A fitted model's guesses for materials that may not exist (not simulated directly).

Cd₃Lu₂O₆ [I4/mmm] was studied in ML-r2SCANh, of the electrons alone, at long wavelengths, where its refractive index equals 2.04. Within ML-r2SCAN and r2SCAN+rVV10, BaLaSbTe [R3m] is found to have a refractive index of 3.09. SiBAsN₄ [R3] was studied in ML-r2SCAN, where its refractive index equals 1.97. Within ML-r2SCAN, Ca₂BTeOF₉ [P2₁/c] is found to have a refractive index of 1.504. Na₃Ca₃Ti₄MoO₁₄ [P1̄] was studied in ML-HSE06, where its refractive index equals 2.20. Within ML-HSE06, CaV₃Cr₃P₆O₂₈ [P2₁] is found to have a refractive index of 1.94. Within ML-HSE06, of the electrons alone, at long wavelengths, chalcopyrite silver aluminum ditelluride is found to have a refractive index of 2.70. Ti₂Fe₆Si₄O₂₁ [Cm] was studied in ML-r2SCAN+U and HSE06, where its refractive index equals 2.02. Na₂LiAlF₆ [R3̄m] was studied in ML-r2SCAN, where its refractive index equals 1.374. SrMgAs₂O₇ [Pm] was studied in ML-r2SCAN and HSE06, where its refractive index equals 1.67. Sr₅In₃Cl₈O₄F [R3m] was studied in ML-r2SCAN+U and HSE06, where its refractive index equals 1.78. Within ML-r2SCAN and r2SCAN+rVV10, GaIrCl₆ [C2] is found to have a refractive index of 1.98. CaGeSiO₅ [C2/c] was studied in ML-HSE06, where its refractive index equals 1.78. BaMgOTe [P6₃mc] was studied in ML-HSE06, where its refractive index equals 2.15. Within ML-r2SCAN, LiAs₄N₇ [P1] is found to have a refractive index of 2.21. B₂S₄O₁₅ [P2₁/c] was studied in ML-r2SCAN, where its refractive index equals 1.536. Cs7K8RbH16O16 [P21] was studied in ML-r2SCAN, of the electrons alone, at long wavelengths, where its refractive index equals 1.593. Within ML-r2SCAN and r2SCAN+rVV10, Ga₂GeSe [I4̄3m] is found to have a refractive index of 3.53. Within ML-HSE06, CsPb(SiO₃)F [P6̄m2] is found to have a refractive index of 1.72. Within ML-HSE06, Ga2TiSnO7 [Imma] is found to have a refractive index of 2.06. yttrium orthotantalate [C2] was studied in ML-r2SCANh, of the electrons alone, at long wavelengths, where its refractive index equals 2.05. Sn₂SiS₄ [P2₁/c] was studied in ML-HSE06, where its refractive index equals 2.60. Within ML-r2SCAN, Ra₃La₄O₉ [R32] is found to have a refractive index of 2.01. Within ML-HSE06, MgSeO4 [Cmcm] is found to have a refractive index of 1.658.